Within ML-r2SCAN+rVV10, Sn2As2S5 (2L) (remark: this method failed a lab check) is found to have an interfacial work of separation of 0.304 J/m². Within ML-r2SCAN+rVV10, bilayer ThTiTe6 (remark: this method failed a lab check) is found to have an interfacial work of separation of 0.343 J/m². bilayer SrIn2N2H10 was studied in ML-r2SCAN+rVV10 (remark: this method failed a lab check), where its interfacial work of separation equals 0.348 J/m². Hg(OH)2 (2L) was studied in ML-r2SCAN+rVV10 (remark: this method failed a lab check), where its interfacial work of separation equals 0.545 J/m². Within ML-r2SCAN+rVV10, NbSe2I2 (2L) (remark: this method failed a lab check) is found to have an interfacial work of separation of 0.232 J/m². Within ML-r2SCAN+rVV10, NbMnTe2 (2L) (remark: this method failed a lab check) is found to have an interfacial work of separation of 0.358 J/m². bilayer AsI3 was studied in ML-r2SCAN+rVV10 (remark: this method failed a lab check), where its interfacial work of separation equals 0.209 J/m². AcAgAs2Se6 (2L) was studied in ML-r2SCAN+rVV10 (remark: this method failed a lab check), where its interfacial work of separation equals 0.296 J/m².